At the ML-r2SCAN+rVV10 level, a-Ga<sub>0.86</sub>La<sub>0.08</sub>Sn<sub>0.06</sub>O<sub>1.53</sub> (remark: a learned potential made the glass) shows a Young's modulus E of 114 GPa.
According to ML-r2SCAN with HSE06's shift, amorphous tellurium titanium oxynitride (Ti/(Te+Ti) = 0.14, N/(N+O) = 0.39) (remark: a learned potential made the glass; this method failed a lab check) has a predicted optical band gap E<sub>g</sub> from the Tauc plot of 2.6 eV.
At the ML-r2SCAN level, SrCuSn [I41md] shows a shear modulus of elasticity of 25 GPa.
According to ML-HSE06, amorphous Ge24Si16Sb5Se55 (remark: a learned potential made the glass) has a predicted E<sub>g</sub> (without band tails) of 2.1 eV.
According to ML-r2SCAN+rVV10, R3m BaTiO3(11-20) on Fm-3m CeO2(111) (remark: this method failed a lab check) has an interfacial work of separation of 1.4 J/m^2.
According to ML-r2SCAN+U, the (20-1) surface of NaFe<sub>3</sub>V<sub>3</sub>O<sub>12</sub> [P1] (from the bulk band edges) has an E<sub>vac</sub> − E<sub>VBM</sub> of 6.1 eV.
At the ML-r2SCAN level, BaCo<sub>2</sub>In<sub>9</sub> [P6/mmm] shows a bulk modulus K of 62 GPa.
At the ML-HSE06 + spin-orbit coupling level, Al0.125Ga0.875Sb/Al0.625Ga0.375As0.125Sb0.875 on In0.232Ga0.768As(001) (remark: this method failed a lab check) shows a conduction band offset E<sub>c</sub>(Al<sub>0.625</sub>Ga<sub>0.375</sub>As<sub>0.125</sub>Sb<sub>0.875</sub>) − E<sub>c</sub>(Al<sub>0.125</sub>Ga<sub>0.875</sub>Sb) of -0.1 eV.
According to ML-r2SCAN+rVV10, Cu2SnSeTe2 [Cmc21] has an enthalpy of formation of -0.2 eV per atom.
At the ML-r2SCAN level, the (010) surface of AgTh<sub>2</sub>N<sub>3</sub> [Fddd] shows an E<sub>vac</sub> − E<sub>VBM</sub> of 3.6 eV.
At the ML-HSE06 on a learned potential's paths level, O migration by the interstitial mechanism in Sc2Ga5IrO12 [P-1] (charge: 2, path: the easiest) shows an activation energy for migration of 1.0 eV.
According to ML-r2SCAN, the (100) surface of Fe9Ga [P4/mmm] has a WF of 4.2 eV.
According to ML-r2SCAN, the (107) surface of Bi<sub>2</sub>HgO<sub>6</sub> [I4/mmm] has a WF of 6.5 eV.
At the ML-r2SCAN with HSE06 band edges level, the Dy<sub>Cd</sub> defect in CdSiAs<sub>2</sub> [I-42d] (in the growth that favours it most) (remark: further charges may be stable) shows a defect formation energy with E<sub>F</sub> halfway between the VBM and CBM of 1.8 eV.
According to ML-r2SCAN+rVV10, the TiSe<sub>2</sub>/single-layer phosphorene junction has an unrelaxed interfacial cleavage energy of 0.3 J/m^2.
At the ML-r2SCAN level, Sr<sub>2</sub>Mg<sub>26</sub>Al<sub>5</sub>Ga<sub>2</sub> [P-1] shows an enthalpy of formation of -0.1 eV per atom.
According to an ML model of a learned potential, a-Al<sub>0.58</sub>Ta<sub>0.32</sub>Si<sub>0.06</sub>Sr<sub>0.04</sub>O<sub>1.83</sub> has a density ρ of 4.8 g/cm^3.
At the ML-r2SCAN level, the In_Ra + Ra_In antisite pair in Ra<sub>3</sub>In<sub>4</sub>O<sub>9</sub> [P-1] (charge: 0) shows an antisite pair formation energy (nearby sites) of 1.9 eV.
At the ML-r2SCAN level, a Co contact on CdTe (110) shows an interface energy of 2.0 J/m^2.
According to ML-HSE06, the (211) surface of KSH [I4/m] (from the bulk band edges) has an E<sub>vac</sub> − E<sub>VBM</sub> of 5.3 eV.
At the ML-r2SCAN level, Ba<sub>6</sub>Li<sub>3</sub>Sn<sub>3</sub>SbTe<sub>16</sub> [R3c] (temperature: 300) shows an isotope-pure κ<sub>ph</sub> at T = 300 K, averaged over directions (BTE, r2SCAN) of 0.4 W/(m K).
According to ML-r2SCAN, a dilute Cu solute in Zr [P63/mmc] has a solution enthalpy referenced to the pure solute element of 0.6 eV.
At the ML-r2SCAN+rVV10 level, RbBS2 [R-3c] shows an isotope-pure κ<sub>ph</sub> at T = 300 K, averaged over directions (BTE, r2SCAN) of 0.5 W/(m K).
According to ML-r2SCAN, P in Ni at 400 K has a grain boundary segregation free energy of -1.1 eV.